Estimated by a model fitted to DFT

[estimated r²SCAN+rVV10] GaP (110) (F-43m)/NaCl (110) (Fm-3m) interface: work of separation = 0.7 J/m²
[estimated r²SCAN+rVV10] Co2FeSi (111) (Fm-3m)/Fe3Al (111) (Fm-3m) interface: work of separation = 6 J/m²
[estimated r²SCAN+rVV10] P6/mmm YSi2(10-10) on P-3m1 Pr2O2S(01-11) (remark: this method failed a lab check: work of separation): work of separation = 0.8 J/m²
[estimated r²SCAN+rVV10] Ru5Si3 (110) (Pbam)/PtSb (10-10) (P63/mmc) interface: work of separation = 2.7 J/m²
[estimated r²SCAN+rVV10] P63/mmc Nb2GaC(0001) on I4/mcm CoSn2(101): work of separation = 3.4 J/m²
[estimated r²SCAN+rVV10] TiTe2 (0001) (P-3m1)/V6C5 (0001) (P3112) interface: work of separation = 0.9 J/m²
[estimated r²SCAN+rVV10] Pb(001) on Ta-ended Ta2N(0001) (ε-Fe2N structure) (remark: this method has passed no lab check, and failed one on pairs that react): work of separation = 2.6 J/m²
[estimated r²SCAN+rVV10] TbTe (100) (Fm-3m)/TaB (111) (Cmcm) interface: work of separation = 1.9 J/m²
[estimated r²SCAN+rVV10] V (110) (Im-3m)/Sr (0001) (P63/mmc) interface: work of separation = 1.9 J/m²
[estimated r²SCAN+rVV10] K (110) (Im-3m)/Cu3Sn (021) (Pmmn) interface: work of separation = 1.1 J/m²
[estimated r²SCAN+rVV10] SrTl (110) (Pm-3m)/Mg3BN3 (10-10) (P63/mmc) interface (remark: this method failed a lab check: work of separation): work of separation = 1.1 J/m²
[estimated r²SCAN+rVV10] Pm-3m TmTl(100) on Pm-3n Nb3Sn(100): work of separation = 3.1 J/m²
[estimated r²SCAN+rVV10] Co2FeAl (100) (Fm-3m)/Ir (110) (Fm-3m) interface: work of separation = 5.2 J/m²
[estimated r²SCAN+rVV10] Pnma NiSi(001) on Pcca BiGaO3(001) (remark: this method failed a lab check: work of separation): work of separation = 1.8 J/m²
[estimated r²SCAN+rVV10] NbGa3 (001) (I4/mmm)/Mg (10-10) (P63/mmc) interface: work of separation = 2.1 J/m²
[estimated r²SCAN+rVV10] Mo5Si3 (101) (I4/mcm)/ZrIr3 (111) (Pm-3m) interface: work of separation = 5 J/m²
[estimated r²SCAN+rVV10] ScPt (110) (Pm-3m)/Pt (111) (Fm-3m) interface: work of separation = 4.2 J/m²
[estimated r²SCAN+rVV10] Fm-3m ErAs(100) on Pm-3m RuAl(110): work of separation = 2.4 J/m²
[estimated r²SCAN+rVV10] R-3m SrSn2As2(0001) on R-3m PdCoO2(0001): work of separation = 2.5 J/m²
[estimated r²SCAN+rVV10] NbN (10-10) (P-6m2)/Ti2GaC (0001) (P63/mmc) interface: work of separation = 4.6 J/m²
[estimated r²SCAN+rVV10] Bi2Ir2O7 (100) (Fd-3m)/LaAlO3 (100) (Pm-3m) interface (remark: this method failed a lab check: work of separation): work of separation = 1.4 J/m²
[estimated r²SCAN+rVV10] Fd-3m Ti2C(100) on P-6m2 NbN(10-10): work of separation = 2.7 J/m²
[estimated r²SCAN+rVV10] TaB2 (0001) (P6/mmm)/Pt2Si (100) (I4/mmm) interface: work of separation = 4.6 J/m²
[estimated r²SCAN+rVV10] PdCoO2 (01-15) (R-3m)/Li (100) (Im-3m) interface: work of separation = 3.6 J/m²
[estimated r²SCAN+rVV10] Fd-3m LaNi2(100) on I4/mmm Pa(110): work of separation = 3.5 J/m²
[estimated r²SCAN+rVV10] InTaO4 (110) (P2/c)/Rb2ZnCl4 (010) (Pnma) interface: work of separation = 0.5 J/m²
[estimated r²SCAN+rVV10] HfH2 (112) (I4/mmm)/LuMg (100) (Pm-3m) interface: work of separation = 2.2 J/m²
[estimated r²SCAN+rVV10] TmIn3 (100) (Pm-3m)/NiSi (001) (Pnma) interface: work of separation = 2.4 J/m²
[estimated r²SCAN+rVV10] Au(001) on Al-ended V2AlC(0001) (211 MAX structure) (remark: this method has passed no lab check, and failed one on pairs that react): work of separation = 3.2 J/m²
[estimated r²SCAN+rVV10] BaTe2 (112) (I4/mcm)/Ag3AsS4 (110) (Pmn21) interface: work of separation = 0.6 J/m²
[estimated r²SCAN+rVV10] SmSI (0001) (R-3m)/Al2O3 (01-12) (R-3c) interface: work of separation = 0.3 J/m²
[estimated r²SCAN+rVV10] Mo3Ga (110) (Pm-3n)/Cu6Sn5 (100) (C2/c) interface: work of separation = 3.9 J/m²